Estimated by a model fitted to DFT

Within surrogate r2SCAN+rVV10, a film of Nb3Si2 (110) on NbP (101) is found to have a work of separation of 4.24 J/m².

Within surrogate r2SCAN+rVV10, a film of TiAlN2 (001) [rock salt (100)] on BiOI (001) (remark: this method failed a lab check: work of separation) is found to have a work of separation of 0.97 J/m².

Within surrogate r2SCAN+rVV10, a film of ZnSnP2 (100) on SrO (100) is found to have a work of separation of 0.31 J/m².

a film of V3Sn (100) on PbTe (110) was studied in surrogate r2SCAN+rVV10 (remark: this method failed a lab check: work of separation), where its work of separation equals 1.49 J/m².

a film of Os (10-11) on Sn (110) was studied in surrogate r2SCAN+rVV10, where its work of separation equals 3.37 J/m².

Within surrogate r2SCAN+rVV10, a film of Pb (111) on YZn (100) is found to have a work of separation of 2.03 J/m².

Within surrogate r2SCAN+rVV10, a film of Ta5B6 (010) on SnO2 (110) (remark: this method failed a lab check: work of separation) is found to have a work of separation of 2.75 J/m².

Within surrogate r2SCAN+rVV10, a film of rhombohedral LaAlO3 (10-14) on Rb3AuO (100) is found to have a work of separation of 0.88 J/m².

Within surrogate r2SCAN+rVV10, a film of Cr3C (011) on LuMg (100) is found to have a work of separation of 3.89 J/m².

Within surrogate r2SCAN+rVV10, I41md TaP(103) on Cmcm CrB(111) is found to have a work of separation of 2.94 J/m².

Within surrogate r2SCAN+rVV10, a film of Cu3Ge (100) on Be (10-10) is found to have a work of separation of 2.86 J/m².

Within surrogate r2SCAN+rVV10, Pmmn Cu3Ge(100) on I4/mcm Hf2Ge(112) is found to have a work of separation of 3.23 J/m².

a film of HfC (100) on Pr2O2Te (103) was studied in surrogate r2SCAN+rVV10 (remark: this method failed a lab check: work of separation), where its work of separation equals 1.18 J/m².

Within surrogate r2SCAN+rVV10, R-3m Bi3Se4(0001) on Fdd2 Y3Ge5(010) is found to have a work of separation of 1.33 J/m².

a film of MoC (10-11) on CaGa2As2 (10-14) was studied in surrogate r2SCAN+rVV10 (remark: this method failed a lab check: work of separation), where its work of separation equals 1.79 J/m².

P4/mbm Nb3B2(110) on C2/m Ni3Sn4(20-1) was studied in surrogate r2SCAN+rVV10, where its work of separation equals 3.3 J/m².

TiO2-ended cubic perovskite-type BaTiO3 (001) covered by Y (0001) was studied in surrogate r2SCAN+rVV10 (remark: this method failed a lab check: a work of adhesion's change between two substrates), where its work of separation equals 3.05 J/m².

P21/m TiS3(001) on Ibam Ba2ZnAs2(110) was studied in surrogate r2SCAN+rVV10, where its work of separation equals 0.59 J/m².

Within surrogate r2SCAN+rVV10, a film of Sr3Ti2O7 (001) on AlInP2 (100) [zincblende (110)] is found to have a work of separation of 1.07 J/m².

Within surrogate r2SCAN+rVV10, a film of V2AlC (0001) on LaRh (111) is found to have a work of separation of 3.24 J/m².

Within surrogate r2SCAN+rVV10, a film of Ni3N (11-21) on Re (0001) is found to have a work of separation of 4.79 J/m².

Within surrogate r2SCAN+rVV10, a film of CuAlTe2 (001) on NaCl (100) is found to have a work of separation of 0.12 J/m².

a film of YGe3 (010) on MoN (10-10) was studied in surrogate r2SCAN+rVV10, where its work of separation equals 2.65 J/m².

Within surrogate r2SCAN+rVV10, a film of Fe3Al2Si4 (001) on Ti2N (110) is found to have a work of separation of 4.69 J/m².

Within surrogate r2SCAN+rVV10, a film of FeAl3Si2 (001) on SrTiO3 (100) (remark: this method failed a lab check: work of separation) is found to have a work of separation of 1.75 J/m².

Fm-3m Au(111) on I4/mcm Zr2Ni(110) was studied in surrogate r2SCAN+rVV10, where its work of separation equals 3.76 J/m².

Within surrogate r2SCAN+rVV10, I41md TaAs(001) on Fm-3m Ir(110) is found to have a work of separation of 5.69 J/m².

I4/mmm MoSi2(110) on Fm-3m ScSe(100) was studied in surrogate r2SCAN+rVV10, where its work of separation equals 1.94 J/m².

Within surrogate r2SCAN+rVV10, Pm-3m ScAl3(100) on Pm-3m TiTc(100) is found to have a work of separation of 4.61 J/m².

Within surrogate r2SCAN+rVV10, a film of Ti (0001) on Tb2O2Te (103) (remark: this method failed a lab check: work of separation) is found to have a work of separation of 2.25 J/m².

a film of Cu2SiSe3 (010) on Mg2Ge (110) was studied in surrogate r2SCAN+rVV10, where its work of separation equals 0.99 J/m².

Within surrogate r2SCAN+rVV10, a film of HfH2 (112) on Ca2SnO4 (101) (remark: this method failed a lab check: work of separation) is found to have a work of separation of 1.79 J/m².